Properties predicted by machine learning for possibly hypothetical materials:

We ran ML-r2SCAN+rVV10 on Mg3Se2S (No. 164) and found that its widest gap in the phonon density of states is 0 cm⁻¹.

When Cmcm ZrTe5(021) on F-43m SiC(110) is calculated with ML-r2SCAN+rVV10, the interfacial dipole energy is -0.23 eV.

We ran ML-r²SCAN on NH4NaSeO4 (No. 33) and found that its gap to the next-higher conduction band is 0.45 eV.

We ran ML-r2SCAN+rVV10 shifted to the HSE06 gap on C2H12F6N2Si (No. 58) and found that its index of refraction n for 589 nm light is 1.40.

When Sc2NiZn (P-1) is calculated with ML-r²SCAN, the density of states at the Fermi level is 0.671 per eV per atom.

We ran ML-r²SCAN on Ta12Mn4Se21S3 (P6322) and found that its vm is 2.66 km s⁻¹.

When CS3N2O3 (No. 1) is calculated with ML-r2SCAN+rVV10 and r2SCAN, the maximum effective transverse piezoelectric coefficient e31,f is 0.098 C/m2.

When Cs2Be2CdBi2Br14 (P312) is calculated with ML-r2SCAN+rVV10, the effective electron mass in the c direction is 3.4 m₀.

We ran ML-r²SCAN on Sr2Zn4Si3Ni (No. 115) and found that its reflectance (λ = 450 nm) is 50.9 %.

When BaBiSb4RuAu10S (No. 129) is calculated with ML-r²SCAN, the T_vis of a 10 nm film is 21.4 %.

We ran ML-r2SCAN+rVV10 shifted to the HSE06 gap on NaSr2TbTe4 (P2/m) and found that its limiting efficiency of a 0.5-micrometre-thick solar cell based on the direct absorption spectrum is 7.5 %.

When La3Co (No. 221) is calculated with ML-r²SCAN, the Pugh's ductility index (B/G) is 2.75.

When PoTa4F12 (No. 217) is calculated with ML-HSE, the predicted lowest direct bandgap including spin-orbit interaction is 1.82 eV.

We ran ML-r2SCAN+rVV10 on La4GeS4 (No. 12) and found that its imaginary dielectric function ε2 (interband only) at 0.5 eV is 8.8.

When Sn2LiLaTe4 (No. 2) is calculated with ML-r2SCAN+rVV10, the energy separation between the two highest valence bands is 0.452 eV.

When cubic W2ZrO8 (No. 198) is calculated with ML-r²SCAN, the maximum IR mode intensity is 5974 km/mol.